Estimates from a network trained on simulations for real and hypothetical materials (not calculations)

| formula | symmetry | theory | result |
|---|---|---|---|
| CsLaSnSe₄ | C2, No. 5 | ML-r2SCAN+rVV10 and r2SCAN | elastic constant (C44) 8.4 GPa |
| SrLa₂MnS₅ | I4/mcm, No. 140 | ML-r2SCAN and HSE06 | refractive index 2.49 |
| Sc₂ReB₆ | Pbam, No. 55 | ML-r2SCAN | vibrational free energy (200 K) 88.3 meV/atom |
| NiPd₃Sn₂ | Ibam, No. 72 | ML-r2SCAN | plasmonic quality −ε1/ε2 at 633 nm 0.35 |
| LaBiO₂Se | Cmcm, No. 63 | ML-r2SCAN | estimated least direct gap slope with log volume -2.82 eV |
| Sr₆N₃F₂Cl | P3̄m1, No. 164 | ML-r2SCAN shifted to the HSE06 gap | Abbe number 9.2 |
| GaZn₁₀Al₂ | Fmmm, No. 69 | ML-r2SCAN | resistivity times mean free path along best axis 9.1 ×10⁻¹⁶ Ω m² |
| K₈Pb₃ZnCl₁₆ | C2/m, No. 12 | ML-r2SCAN+rVV10 | hole density of states mass 4.6 m_e |
| Be2H2O | P-3m1 | ML-HSE06 | net magnetic moment 0.000 μB per atom |
| In₃VO₇ | R3m, No. 160 | ML-r2SCAN | refractive index 1.99 |
| CoSn₃Te₂S₁₂ | C222₁, No. 20 | ML-r2SCAN+rVV10 | mean phonon frequency 202 cm-1 |
| orthorhombic antimony selenide (100) with an orthorhombic Nb₃B₄ (001) overlayer | - | ML-r2SCAN+rVV10 | shortest distance across 2.48 Å |